Task: estimate the ML-DFT (r2SCAN) result for Ba2Ca2OP2 (I4/mmm).
Answer: compression modulus 51.8 GPa

Q: What does ML-DFT (r2SCAN) give for Co15Ni2Sn (P4/mmm)?
A: The plasma frequency is 5.29 eV.

Q: What does ML-r²SCAN with HSE06 band edges give for a sulfur substitutional on nitrogen (S_N) in α-calcium silicon nitride (growth conditions most conducive to defect formation) (remark: further charges may be stable)?
A: The energy of defect formation with the Fermi level at the gap centre is 2.87 eV.

Task: estimate the ML-DFT (r2SCAN) result for CoCu4Ge (I4/mcm).
Answer: resistivity ρ at 300 K 15.1 μΩ-cm

Q: What does ML-r²SCAN+rVV10 give for Al3N7Si3 (F-43m) (temperature: 300)?
A: The κ_L (avg., isotopically pure, 300 K, r2SCAN-BTE) is 115 W m-1 K-1.

Q: What does ML-DFT (r2SCAN) give for Pt3Sn on top of CdTe(110)?
A: The specific interfacial energy is 0.70 J m-2.

Task: estimate the ML-DFT (r2SCAN) result for amorphous SiO2/HfO2 with an oxide layer of 50% Mg and 50% P (remark: a learned potential made the glass; this method failed a lab check; the HfO2 is largely crystalline).
Answer: ΔV_T -0.319 V

Task: estimate the ML-r²SCAN on a learned potential's paths result for migration of the oxygen vacancy in alpha-distrontium diphosphate (ion charge: -2, path: the easiest).
Answer: migration energy ΔE_m 0.55 eV

Q: What does ML-hybrid DFT (HSE06) give for non-crystalline silicon lanthanum scandium oxide (Si0.73La0.14Sc0.13O1.865) (remark: a learned potential made the glass)?
A: The predicted band gap including tail states is 5.80 eV.

Q: What does ML-r²SCAN+rVV10 give for Fe2I5Na3 (C2/m)?
A: The m_h is 7.7 m_0.

Task: estimate the ML-RPBE result for the Ba2MnS4 (110) surface (I4/mmm).
Answer: DFT-RPBE OH adsorption energy 0.45 eV

Q: What does ML-DFT (r2SCAN) give for AuCu2Ga (P1)?
A: The resistivity ρ at 300 K is 11.5 μΩ-cm.

Task: estimate the ML-r²SCAN on a learned potential's paths result for interstitial germanium (Ge_i) diffusion in Co8Ge (I4/mmm) (path: the easiest).
Answer: migration energy ΔE_m 0.63 eV

Q: What does ML-DD-RSH-CAM give for a lithium substitutional on phosphorus (Li_P) in FeO9P3Rb (P1) (remark: further charges may be stable)?
A: The E(0/-1) - E_VBM is 2.89 eV.

Q: What does ML-HSE06+SOC give for In0.3125Al0.6875As/In0.5Al0.5As on In0.375Al0.625Sb(001) (remark: this method failed a lab check)?
A: The conduction band discontinuity ΔE_c (positive if higher in In0.5Al0.5As) is -0.16 eV.

Q: What does ML-r²SCAN+rVV10 give for Mg3Mo4H10C4Cl4O14 (Cc)?
A: The m_h is 28.2 m_0.

Task: estimate the ML-DFT (r2SCAN) result for the AuInN2Zr4 (10-11) surface (P-6m2).
Answer: E_vac − E_F 3.64 eV

Q: What does ML-DFT (r2SCAN) give for Co4Ir5Ni3 (Pmmn)?
A: The compression modulus is 266 GPa.

Task: estimate the ML-DFT (PBEsol) result for Th2SnN (R-3m).
Answer: compression modulus 107 GPa

Q: What does ML-HSE06+SOC give for the junction between AlAs and ZnSe (substrate: InP(001)) (remark: this method failed a lab check)?
A: The conduction band discontinuity ΔE_c (positive if higher in ZnSe) is -0.18 eV.

Q: What does ML-r²SCAN+rVV10 give for C10H12Br8N2Te (C2/c)?
A: The electron band mass is 2.32 m_0.

Task: estimate the ML-r²SCAN+rVV10 with HSE06 band edges result for the Ti(0001)–single-layer PdSe2 interface (remark: this method failed a lab check).
Answer: barrier height Φ_Bn 1.20 eV

Q: What does ML-r²SCAN+rVV10 with HSE06 band edges give for the Os(10-10)–single-layer GeSe interface (remark: this method failed a lab check)?
A: The barrier height Φ_Bn is 0.76 eV.

Task: estimate the ML-r²SCAN+rVV10 with HSE06 band edges result for Cr(110) on Ta3N5(011) (pseudobrookite structure).
Answer: barrier height Φ_Bn 0.12 eV

Q: What does ML-DFT (r2SCAN) give for Tc solute in Cu at 800 K?
A: The grain-boundary segregation free energy ΔG_seg is -0.29 eV.

Task: estimate the ML-DFT (r2SCAN) result for Os solute in Au at 900 K.
Answer: grain-boundary segregation free energy ΔG_seg -0.10 eV

Task: estimate the ML-r²SCAN+U result for F6Fr3Mo (Fm-3m).
Answer: electron band mass 0.42 m_0

Task: estimate the ML-r²SCAN with HSE06 band edges result for HfAl3 on N-terminated diamond(110) (remark: this method failed a lab check).
Answer: barrier height Φ_Bn 2.47 eV

Task: estimate the ML-r²SCAN with HSE06 band edges result for Ta3B4 on top of ZnO(000-1) (remark: this method failed a lab check).
Answer: barrier height Φ_Bn 0.05 eV

Task: estimate the ML-hybrid DFT (HSE06) result for AgF4Li (Cmc21).
Answer: ion-clamped dielectric constant 2.70

Q: What does ML-DFT (r2SCAN) give for ZnWO4 (P-3)?
A: The static k value is 10.7.

Q: What does ML-r²SCAN+rVV10 give for fcc Pt(100) grown on cubic CdS(100), fit 2 (remark: this method failed a lab check)?
A: The ideal work of separation (W_sep) is 2.80 J m-2.